{"compound": "orthorhombic Ca2B5C7", "space_group": "Pmm2", "method": "ML-r2SCAN meta-GGA", "400–700 nm absorption cross section per volume of a sphere in water in the small-particle limit [μm²/μm³]": 16.7}
{"compound": "cubic Hg12Na", "space_group": "Im-3", "method": "ML-r2SCAN meta-GGA", "400–700 nm absorption cross section per volume of a sphere in water in the small-particle limit [μm²/μm³]": 11.8}
{"compound": "tetragonal AlCo6Zr", "space_group": "P4/mmm", "method": "ML-r2SCAN meta-GGA", "400–700 nm absorption cross section per volume of a sphere in water in the small-particle limit [μm²/μm³]": 12.9}
{"compound": "tetragonal Pt2MnMo", "space_group": "P4/mmm", "method": "ML-r2SCAN meta-GGA", "400–700 nm absorption cross section per volume of a sphere in water in the small-particle limit [μm²/μm³]": 8.61}
{"compound": "monoclinic AuCa2Ge2", "space_group": "C2/m", "method": "ML-r2SCAN meta-GGA", "400–700 nm absorption cross section per volume of a sphere in water in the small-particle limit [μm²/μm³]": 12.5}
{"compound": "trigonal Y4InTe7", "space_group": "P-3m1", "method": "ML-r2SCAN+rVV10", "400–700 nm absorption cross section per volume of a sphere in water in the small-particle limit [μm²/μm³]": 6.56}
{"compound": "La3Ru8P8", "space_group": "P4/mmm", "method": "ML-r2SCAN meta-GGA", "400–700 nm absorption cross section per volume of a sphere in water in the small-particle limit [μm²/μm³]": 14.5}
{"compound": "monoclinic GaF2Te4", "space_group": "C2/m", "method": "ML-r2SCAN+rVV10", "400–700 nm absorption cross section per volume of a sphere in water in the small-particle limit [μm²/μm³]": 20.0}
{"compound": "tetragonal Cu4Pd4TaGe4", "space_group": "I4/m", "method": "ML-r2SCAN meta-GGA", "400–700 nm absorption cross section per volume of a sphere in water in the small-particle limit [μm²/μm³]": 15.3}
{"compound": "tetragonal SnIn2Ag5", "space_group": "I4/mmm", "method": "ML-r2SCAN meta-GGA", "400–700 nm absorption cross section per volume of a sphere in water in the small-particle limit [μm²/μm³]": 13.1}
{"compound": "HgPoS2", "space_group": "R-3m", "method": "ML-r2SCAN meta-GGA", "400–700 nm absorption cross section per volume of a sphere in water in the small-particle limit [μm²/μm³]": 9.02}
{"compound": "monoclinic MnAg3Mg", "space_group": "Cm", "method": "ML-r2SCAN meta-GGA", "400–700 nm absorption cross section per volume of a sphere in water in the small-particle limit [μm²/μm³]": 22.4}
{"compound": "tetragonal MgSc2Sr", "space_group": "P4mm", "method": "ML-r2SCAN meta-GGA", "400–700 nm absorption cross section per volume of a sphere in water in the small-particle limit [μm²/μm³]": 29.5}
{"compound": "monoclinic Ag4Mn2Ca3", "space_group": "C2/m", "method": "ML-r2SCAN meta-GGA", "400–700 nm absorption cross section per volume of a sphere in water in the small-particle limit [μm²/μm³]": 31.7}
{"compound": "orthorhombic TiTa3C", "space_group": "Cmcm", "method": "ML-r2SCAN meta-GGA", "400–700 nm absorption cross section per volume of a sphere in water in the small-particle limit [μm²/μm³]": 13.2}
{"compound": "Rh2TaGa", "space_group": "Fm-3m", "method": "ML-r2SCAN meta-GGA", "400–700 nm absorption cross section per volume of a sphere in water in the small-particle limit [μm²/μm³]": 7.75}